Within ML-r²SCAN, La2Pd3Au4 [Cmcm] is found to have an E_f of -0.76 eV atom⁻¹. an a-Pd0.6Si0.4O2/GaAs gate stack was studied in ML-r2SCAN with hybrid band edges (remark: a learned potential made the glass; this method failed a lab check), where its conduction-band offset ΔEc (insulator minus the semiconductor) equals 0.77 eV. amorphous Ti0.81Y0.19O1.91 was studied in ML-r2SCAN with HSE06's shift (remark: a learned potential made the glass; this method failed a lab check), where its predicted Tauc-plot optical bandgap equals 4.12 eV. Within ML-r²SCAN, the VPd2/GaN(000-1) interface is found to have an interfacial energy of 1.32 J/m2. a PaOIBr(0001) slab [R3m, No. 160] was studied in an ML model of the study of adsorption in HSE06 (starting from r2SCAN's structures), where its hybrid-DFT (HSE06) adsorption energy for *N equals 1.78 eV. KTa8Ni2SnIr4 [R-3m] was studied in ML-r²SCAN, where its E_f equals -0.36 eV atom⁻¹. Within ML-r²SCAN, Lu6In2CO [Fm-3m, No. 225] is found to have a plasma frequency of 2.90 eV. cadmium selenogallate [P4122, No. 91] was studied in ML-r2SCAN+rVV10, where its predicted energy gap equals 0.61 eV. BaHfTePb2O8 [P212121, No. 19] was studied in ML-HSE, where its predicted energy gap equals 4.19 eV. Within ML-r2SCANh, NaCa2Cd4BiW2O14 [P-1, No. 2] (remark: without LO-TO splitting) is found to have a highest-frequency Γ mode without LO–TO splitting of 820 1/cm. Within ML-HSE06 with spin–orbit coupling, the interface of AlGaSb (31.25% Al) with In0.25Al0.4375Ga0.3125Sb on a (001) In0.0625Al0.4375Ga0.5As0.5Sb0.5 substrate (remark: this method failed a lab check) is found to have a conduction-band edge of the second layer above that of the first layer of -0.06 eV. BaSc5 [P6/mmm, No. 191] was studied in ML-r²SCAN, where its B0 equals 38.2 GPa. Within ML-r²SCAN, V6TaPd9 [Fmmm, No. 69] is found to have a B0 of 171 GPa. GdAl4SiSn2O9 [P3121, No. 152] was studied in ML-PBE0, where its static dielectric constant κ equals 10.3. Within ML-r²SCAN, a Pb3CdPt4O14(100) slab [Pmna, No. 53] is found to have a surface energy γ of 1.23 J/m2. an amorphous SiO2/HfO2 stack with an oxide layer whose cations are 75% sodium and 25% lanthanum was studied in ML-r²SCAN (remark: a learned potential made the glass; this method failed a lab check; the HfO2 is largely crystalline), where its Vt shift equals -1.415 V. Within ML-r2SCAN+rVV10, amorphous Zn0.73W0.16In0.11O1.38 (remark: a learned potential made the glass) is found to have a ρ of 6.19 g/cm³. a Ba2HfZrO6(110) slab [P212121, No. 19] was studied in ML-r²SCAN, where its ionization potential (IP) equals 4.90 eV. Nb3Mn2FeC [Fd-3m, No. 227] was studied in ML-r²SCAN, where its G-modulus equals 118 GPa. Within ML-r2SCAN+rVV10, NiS2 in bilayer form (remark: this method failed a lab check) is found to have a work of separation W_sep of 0.448 J/m2. MnNi6Si [C2/m, No. 12] was studied in ML-r²SCAN, where its G-modulus equals 89 GPa. Within an ML model of a learned potential, amorphous Si0.58La0.25Al0.17O1.79 is found to have a ρ of 3.43 g/cm³. Within ML-G0W0 with spin-orbit coupling, RbK6Li5Ba5Zn6GeF36 [Cm] is found to have a predicted energy gap of 7.40 eV. TbAg(SeO4)2 [C2/m, No. 12] was studied in ML-G0W0@HSE06 with spin-orbit coupling (remark: 4f levels left out), where its predicted energy gap equals 5.83 eV.